Estimates, from a fitted model

Using Ba4Hf3S10 (No. 69)? Its ML-estimated total thermal conductivity is 0.84 W/(m K).
Using LaMn0.63Al0.37O3 (Pnma)? Its ML-estimated bulk modulus is 160 GPa.
Using Ca3Ga4Ni4 (No. 217)? Its ML-estimated bulk modulus is 78 GPa.
Using In4Sn3S12? Its ML-estimated linear thermal expansion coefficient is 27.3 10⁻⁶/K.
Using K2Cd3Te3? Its ML-estimated Debye temperature θ_D is 172 kelvins.
Using Fe2Sb? Its ML-estimated Debye temperature θ_D is 278 kelvins.
Using Ba8ErB3Sb2O11? Its ML-estimated total thermal conductivity is 0.346 W/(m K).
Using Cs2NaPrCl6? Its ML-estimated energy gap is 6.75 eV.
Using CaGa3? Its ML-estimated C11 is 65 GPa.
Using Al6As? Its ML-estimated Hill shear modulus is 35 GPa.
Using Ti5Si3C2? Its ML-estimated formation enthalpy is -0.82 eV per atom.
Using Ba0.09Sr2.91ZnTa2O9 [No. 164]? Its ML-estimated energy gap is 3.91 eV.